Throughout this document, values are a machine-learned model's estimates of what the named functional would produce, not calculations or measurements. Some random noise has been added.

Note that the surrogate HSE06 binding energy (neutral defects, positive means attraction) for a defect pair of a vacant gallium site and molybdenum at an interstitial site in GaP is 4.79 eV.
The entry for Se at the O position complexed with Cl at the O position in alpha-Al2O3 (R-3c) records the surrogate HSE06 binding energy (positive if they attract) (between neutral defects) as about 0.02 eV.
With surrogate HSE06, the complex binding energy (energy released on pairing) for neutral defects for the Se_O–H_i complex in α-quartz germania is -0.4 eV.
For an iron–hydrogen defect pair (Fe_In–H_i) in indium gallium zinc oxide (P2/m, monoclinic, an ordered alloy), surrogate HSE06 gives the pair binding energy (neutral pair from neutral constituents, positive if bound) as 0.7 eV.
Entry for F on O's site next to Sb on O's site in alpha-SnO (P4/nmm): surrogate HSE06 pairing energy (> 0 is attractive) for neutral defects = 0.6 eV.
For the binding energy (positive if they attract) (between neutral defects) of a H–Sr defect pair (H_O–Sr_Sn) in α-OSn, surrogate HSE06 yields about 0.4 eV.
Note that the surrogate HSE06 pair binding strength (energy by which the neutral pair lies below its separate neutral constituents) for a defect pair in single-layer tungsten disulfide with zinc at a site normally held by W next to the cadmium-on-W substitution is about 0.7 eV.
